# Neural-network predictions for known or invented materials

crystal, space group, method, binding energy E_pol of a hole polaron [meV]
MgBeSe2, "Pna2_1, #33", ML-r2SCAN, 62
BeGa2S4, "I-4, #82", ML-r2SCAN, 57